| Compound | Symmetry | Method | Remark | Top optical phonon [cm⁻¹] |
|---|---|---|---|---|
| K6U2Mo4O21 | P-1 | ML-r²SCAN | without LO-TO splitting | 964 |